# Surrogate-model predictions for possibly hypothetical materials

full-Heusler Co$_{2}$FeAl(111) contact on tetragonal AlGaAs$_{2}$(100) [zincblende (110)] | ML-r2SCAN+rVV10 with HSE06 band edges (remark: this method failed a lab check) | electron barrier: 0.9 eV
Pm-3m FeNi3(110) on Pn-3m SiC2N4(110), fit 3 | ML-r2SCAN+rVV10 with HSE06 band edges (remark: this method failed a lab check) | electron barrier: 2.9 eV
cubic TbHg(110) contact on α-GaF$_{3}$(01-12) | ML-r2SCAN+rVV10 with HSE06 band edges (remark: this method failed a lab check; 4f levels left out) | electron barrier: 0.9 eV
cubic LuMg(110) contact on kesterite-type Cu$_{2}$ZnSnS$_{4}$(100) | ML-r2SCAN+rVV10 with HSE06 band edges (remark: this method failed a lab check) | electron barrier: 0.3 eV
Fm-3m Cu(111) on P2/c ScTaO4(110) | ML-r2SCAN+rVV10 with HSE06 band edges (remark: this method failed a lab check) | electron barrier: 1.9 eV
P63/mmc AuSn(10-11) on I4/mmm Ba2SnO4(001), fit 2 | ML-r2SCAN+rVV10 with HSE06 band edges (remark: this method failed a lab check) | electron barrier: 1.6 eV
B35 CoSn(10-10) contact on cubic BeSe(110), fit 2 | ML-r2SCAN+rVV10 with HSE06 band edges (remark: this method failed a lab check) | electron barrier: 1.5 eV
P6/mmm YSi2(10-11) on Ia-3 Y2O3(110) | ML-r2SCAN+rVV10 with HSE06 band edges (remark: this method failed a lab check) | electron barrier: 1.5 eV
cubic PtAl(100) contact on tetragonal Ga$_{2}$AsP(001) [zincblende (100)] | ML-r2SCAN+rVV10 with HSE06 band edges (remark: this method failed a lab check) | electron barrier: 1.2 eV
Pm-3n Mo3Ge(100) on C2/m Al2O3(100) | ML-r2SCAN+rVV10 with HSE06 band edges (remark: this method failed a lab check) | electron barrier: 2.0 eV
Pm-3m TbMg(111) on C2/m BiSe2(100) | ML-r2SCAN+rVV10 with HSE06 band edges (remark: this method failed a lab check; 4f levels left out) | electron barrier: 0.3 eV
orthorhombic Pd$_{7}$Se$_{4}$(110) contact on cubic MgSe(100) | ML-r2SCAN+rVV10 with HSE06 band edges (remark: this method failed a lab check) | electron barrier: 1.2 eV
3C-Ag(100) contact on tetragonal K$_{2}$HgO$_{2}$(001) | ML-r2SCAN+rVV10 with HSE06 band edges (remark: this method failed a lab check) | electron barrier: 2.4 eV
face-centered cubic Au(110) contact on cubic Li$_{2}$Te(110), fit 3 | ML-r2SCAN+rVV10 with HSE06 band edges (remark: this method failed a lab check) | electron barrier: 1.5 eV
hexagonal PtSb(10-11) contact on cubic CaTe(100) | ML-r2SCAN+rVV10 with HSE06 band edges (remark: this method failed a lab check) | electron barrier: 1.2 eV
orthorhombic Ir$_{3}$Si$_{4}$(100) contact on β-Li$_{3}$Sb(110) | ML-r2SCAN+rVV10 with HSE06 band edges (remark: this method failed a lab check) | electron barrier: 0.7 eV
tetragonal CuAu(101) contact on γ-Sr$_{2}$GeSe$_{4}$(100), fit 4 | ML-r2SCAN+rVV10 with HSE06 band edges (remark: this method failed a lab check) | electron barrier: 0.8 eV
cubic Co$_{2}$MnSi(110) contact on monoclinic Ga$_{2}$O$_{3}$(100) | ML-r2SCAN+rVV10 with HSE06 band edges (remark: this method failed a lab check) | electron barrier: 0.3 eV
I4/mmm TiH2(101) on P63mc AlN(0001)B, fit 2 | ML-r2SCAN+rVV10 with HSE06 band edges (remark: this method failed a lab check) | electron barrier: 2.2 eV
cubic CoGa(110) contact on orthorhombic Sr$_{2}$Ta$_{2}$O$_{7}$(010) | ML-r2SCAN+rVV10 with HSE06 band edges (remark: this method failed a lab check) | electron barrier: 0.5 eV
hexagonal Mg(10-11) contact on tetragonal La$_{2}$O$_{2}$Te(101) | ML-r2SCAN+rVV10 with HSE06 band edges (remark: this method failed a lab check) | electron barrier: 1.1 eV
hexagonal WC(11-20) contact on cubic C(111) | ML-r2SCAN+rVV10 with HSE06 band edges (remark: this method failed a lab check) | electron barrier: 4.1 eV
cubic V$_{3}$Si(100) contact on rhombohedral Sb$_{2}$TeSe$_{2}$(0001) | ML-r2SCAN+rVV10 with HSE06 band edges (remark: this method failed a lab check) | electron barrier: 0.0 eV
rutile-type IrO$_{2}$(100) contact on monoclinic Sc$_{2}$Si$_{2}$O$_{7}$(010) | ML-r2SCAN+rVV10 with HSE06 band edges (remark: this method failed a lab check) | electron barrier: 4.1 eV
Pm-3m NiAl(110) on Cc Cu2SnS3(010) | ML-r2SCAN+rVV10 with HSE06 band edges (remark: this method failed a lab check) | electron barrier: -0.1 eV
Fm-3m Ir(111) on Fm-3m Mg2Sn(110) | ML-r2SCAN+rVV10 with HSE06 band edges (remark: this method failed a lab check) | electron barrier: 0.0 eV
cubic LaNi$_{2}$(100) contact on B1 KF(100) | ML-r2SCAN+rVV10 with HSE06 band edges (remark: this method failed a lab check) | electron barrier: 1.1 eV
NaCl-type InTe(100) contact on M-GdNbO$_{4}$(010) | ML-r2SCAN+rVV10 with HSE06 band edges (remark: this method failed a lab check; 4f levels left out) | electron barrier: 1.2 eV
tetragonal Mo$_{2}$N(101) contact on half-Heusler YNiSb(110) | ML-r2SCAN+rVV10 with HSE06 band edges (remark: this method failed a lab check) | electron barrier: 0.3 eV
inverse perovskite Ti$_{3}$InN(100) contact on monoclinic VS$_{4}$(010) | ML-r2SCAN+rVV10 with HSE06 band edges (remark: this method failed a lab check) | electron barrier: 1.0 eV
tetragonal MoB(001) contact on cubic AlP(110) | ML-r2SCAN+rVV10 with HSE06 band edges (remark: this method failed a lab check) | electron barrier: 0.6 eV
Cmce Ga(001) on I4/mmm K2HgO2(110) | ML-r2SCAN+rVV10 with HSE06 band edges (remark: this method failed a lab check) | electron barrier: 0.5 eV